# Output of a DFT surrogate for materials that may not exist

Be4MgCaBr6Cl6 (P2_1) by ML-r²SCAN+rVV10 shifted to the HSE06 gap -> n_c(589 nm) 1.72
V2PbCaO8 (C2/m) by ML-r²SCAN+U shifted to the HSE06 gap -> optical absorption coefficient for vertical transitions at a wavelength of 589 nm 0.0 per μm
Mn3Mo5 (Imm2) by ML-r²SCAN -> dielectric loss factor ε″ at 633 nm wavelength 31.7
Sr2Sn4Ge3Ag (P-4m2) by ML-r²SCAN -> R at the reflectance dip 54.9 %